formula	space group	system	functional	remark	IP [eV]
(213) K2RbCsOCl2 surface	I4mm	-	ML-r2SCAN+rVV10	-	2.4
RbBiTe2	C2/c	(110) surface	ML-r2SCAN+rVV10	-	4.1
CuInSe2	I-42d	(110) surface	ML-DFT-PBEsol	-	5.0
(100) Sr5S10As2 surface	P21	-	ML-DFT-r2SCAN	-	4.9
(310) Ga2CdMgSb2O10 surface	C2/c	-	ML-DFT-r2SCAN	-	6.9
Ag2SiSe3	P-1	(001) surface	ML-r2SCAN+rVV10	-	5.6
(114) Zn2TeSe surface	P-4m2	-	ML-r2SCAN+rVV10	-	5.6
C18H16As4F2	P21/c	(100) surface	ML-r2SCAN+rVV10	-	5.2
(1-11) PbAl2CaS6 surface	P-1	-	ML-DFT-r2SCAN	-	6.1
LuBiO3	R3c	(11-20) surface	ML-DFT-r2SCAN	-	5.5
(001) Mg2Ca2As2O surface	I4/mmm	-	ML-DFT-r2SCAN	-	3.3
(0001) BeNaAs surface	P63/mmc	-	ML-r2SCAN+rVV10	-	1.9
(111) AuNaCl6 surface	C222	-	ML-r2SCAN+U	-	7.6
(20-1) K4In3GaSe8O32 surface	C2/m	-	ML-DFT-r2SCAN	-	7.1
Ba2CoPRu4O14	Pmn21	(110) surface	ML-DFT-r2SCAN	-	4.6
(2-1-11) YMnO5B surface	P3	-	ML-DFT-r2SCAN	-	6.1
(150) Tb2OS2 surface	Immm	-	ML-DFT-r2SCAN	4f levels left out	5.6
(102) Cr5Lu2Y3Sr10O25 surface	P4/nmm	-	ML-DFT-r2SCAN	-	3.0
(132) Y2Ca5O8 surface	Cmcm	-	ML-r2SCAN+rVV10	-	4.3
(001) GeCe2N4 surface	Pnma	-	ML-DFT-r2SCAN	-	4.5
LiHgBr3	Pnma	(011) surface	ML-DFT-r2SCAN	-	7.1
(010) PuO2 surface	P21/c	-	ML-r2SCAN+rVV10	-	4.9
MgGa2O4	I-42m	(103) surface	ML-DFT-PBEsol	-	6.6
(112) Ga2BeTe2 surface	P-4m2	-	ML-r2SCAN+rVV10	-	4.8